Machine-learning estimates, not calculations

When a film of hexagonal Y₅Ge₃ (101̄0) on cubic FeSi (110) is calculated with estimated r2SCAN+rVV10 (remark: this method failed a lab check: work of separation), the work of separation is 3.27 J/m².
We ran estimated r2SCAN+rVV10 on a film of cubic BaF₂ (110) on orthorhombic YF₃ (101) and found that its work of separation is 0.47 J/m².
When a film of tetragonal Hf₃Ge₂ (100) on tetragonal ZnGa₂S₄ (100) is calculated with estimated r2SCAN+rVV10 (remark: this method failed a lab check: work of separation), the work of separation is 2.47 J/m².
When a film of Os (0001) on ZrN (110) (rock salt type) is calculated with estimated r2SCAN+rVV10 (remark: this method has passed no lab check, and failed one on pairs that react), the work of separation is 3.81 J/m².
We ran estimated r2SCAN+rVV10 on I4/mmm Pt2Si(112) on P-4m2 InGaP2(001) [zincblende (100)] (remark: this method failed a lab check: work of separation) and found that its work of separation is 1.71 J/m².
We ran estimated r2SCAN+rVV10 on Na(110) on La2SiO5(−101) (X1 oxyorthosilicate structure) (remark: this method failed a lab check: a work of adhesion's change between two substrates) and found that its work of separation is 0.54 J/m².
When a film of tetragonal NbTe₄ (100) on trigonal Ni₂In₃ (011̄1) is calculated with estimated r2SCAN+rVV10, the work of separation is 0.98 J/m².
When a film of Al (001) on LaAlO₃ (101̄0) (rhombohedral perovskite type) is calculated with estimated r2SCAN+rVV10 (remark: this method failed a lab check: a work of adhesion's change between two substrates), the work of separation is 1.01 J/m².
When a film of orthorhombic NiGe (001) on rhombohedral ZnSnF₆ (011̄2) is calculated with estimated r2SCAN+rVV10 (remark: this method failed a lab check: work of separation), the work of separation is 0.6 J/m².
When a film of cubic Ag (111) on rhombohedral KBrO₃ (112̄0) is calculated with estimated r2SCAN+rVV10 (remark: this method failed a lab check: work of separation), the work of separation is 0.63 J/m².
We ran estimated r2SCAN+rVV10 on a film of hexagonal TaGe₂ (0001) on cubic BN (100) (remark: this method failed a lab check: work of separation) and found that its work of separation is 2.13 J/m².
When a film of Ga (010) on CoSi (110) (FeSi type) is calculated with estimated r2SCAN+rVV10 (remark: this method has passed no lab check, and failed one on pairs that react), the work of separation is 2.17 J/m².
When a film of TaN (112̄0) (P6̄2m) on tetragonal Mo₂N (101) is calculated with estimated r2SCAN+rVV10, the work of separation is 3.71 J/m².
When a film of Ca (001) on MgCO₃ (101̄4) (calcite type) is calculated with estimated r2SCAN+rVV10 (remark: this method failed a lab check: a work of adhesion's change between two substrates), the work of separation is 0.66 J/m².
We ran estimated r2SCAN+rVV10 on a film of hexagonal Os (0001) on hexagonal NbSi₂ (101̄0) and found that its work of separation is 4.4 J/m².
We ran estimated r2SCAN+rVV10 on Fm-3m Pb(110) on Fd-3m Lu2Ti2O7(110) (remark: this method failed a lab check: work of separation) and found that its work of separation is 0.56 J/m².
We ran estimated r2SCAN+rVV10 on a film of Ni (001) on Ti-terminated Ti₂AlN (0001) (211 MAX type) (remark: this method has passed no lab check, and failed one on pairs that react) and found that its work of separation is 5.88 J/m².
When a film of cubic NdB₆ (111) on hexagonal Zr (0001) is calculated with estimated r2SCAN+rVV10, the work of separation is 3.28 J/m².
When a film of hexagonal Ni₃N (0001) on hexagonal Ta₅N₆ (0001) is calculated with estimated r2SCAN+rVV10, the work of separation is 3.42 J/m².
We ran estimated r2SCAN+rVV10 on a film of cubic ThRh₃ (110) on monoclinic MgV₂O₆ (001) (remark: this method failed a lab check: work of separation) and found that its work of separation is 1.83 J/m².
We ran estimated r2SCAN+rVV10 on I4/mcm CoSn2(110) on P2/c ScTaO4(010) (remark: this method failed a lab check: work of separation) and found that its work of separation is 0.54 J/m².
When a film of orthorhombic ScSi (010) on hexagonal Ti₂GaN (101̄0) is calculated with estimated r2SCAN+rVV10, the work of separation is 1.34 J/m².
When a film of orthorhombic BaPd (010) on cubic ZrMo₂ (110) is calculated with estimated r2SCAN+rVV10, the work of separation is 1.88 J/m².
We ran estimated r2SCAN+rVV10 on a film of Y (0001) on MoN (101̄1) (δ-MoN type) (remark: this method has passed no lab check, and failed one on pairs that react) and found that its work of separation is 3.55 J/m².
We ran estimated r2SCAN+rVV10 on a film of Rh (111) on Zr-terminated CaZrO₃ (010) (orthorhombic perovskite type) (remark: this method failed a lab check: a work of adhesion's change between two substrates) and found that its work of separation is 1.7 J/m².
When a film of Cu (001) on TaN (101̄1) (ε-TaN structure) is calculated with estimated r2SCAN+rVV10 (remark: this method has passed no lab check, and failed one on pairs that react), the work of separation is 2.85 J/m².
When C2/m Ni3Sn4(001) on Pmmm KAuO2(010) is calculated with estimated r2SCAN+rVV10 (remark: this method failed a lab check: work of separation), the work of separation is 0.35 J/m².
We ran estimated r2SCAN+rVV10 on a film of orthorhombic Ag₃Sn (001) on rhombohedral Ba₃W₂O₉ (112̄0) (remark: this method failed a lab check: work of separation) and found that its work of separation is 0.61 J/m².
When P42/mnm IrO2(100) on P6/mmm YCu5(11-21) is calculated with estimated r2SCAN+rVV10, the work of separation is 3.41 J/m².
When P42/mnm TiO2(100) on P-3m1 SrMg2Sb2(10-11) is calculated with estimated r2SCAN+rVV10, the work of separation is 0.64 J/m².
When a film of orthorhombic ScAlN₂ (010) [wurtzite (10-10)] on cubic KCl (100) is calculated with estimated r2SCAN+rVV10, the work of separation is 0.75 J/m².
When a film of cubic TaN (100) on hexagonal Tb (101̄1) is calculated with estimated r2SCAN+rVV10, the work of separation is 2.76 J/m².